Approximate values from a learned model for real and hypothetical materials:

With an ML model of a dielectric-dependent hybrid+SOC, we obtain for the Pb0.5Ba0.5HfO3/Pb0.5Ba0.5ZrO3 interface on a (001) SrZr0.5Sn0.5O3 substrate (remark: this method failed a lab check) an electron barrier from Ba0.5Pb0.5HfO3 into Ba0.5Pb0.5ZrO3 of 0.09 eV.